Estimates, from a fitted model

Columns: ML-estimated volume per atom [Å³]; ML-estimated highest Raman-active frequency [cm⁻¹]; ML-estimated thermal conductivity [W/(cm K)]
Ho24Tb5 31 130 0.09
CuTe3I 32 190 0.009
Mn4Sb2I3 29 220 0.013
Rb14H9OFe2 33 720 0.010
Cr2Fe0.87Cu0.13S4 17.7 380 0.028
Tm3P 25 260 0.021
NbBrF8 16.1 770 0.009
NaLaCO4 13.1 1400 0.021